Within an ML model of a learned potential, a-Ge<sub>15.5</sub>Mg<sub>13.3</sub>Ta<sub>8.1</sub>O<sub>59.9</sub>N<sub>3.2</sub> is found to have a mass per unit volume of 4.67 g/cm³.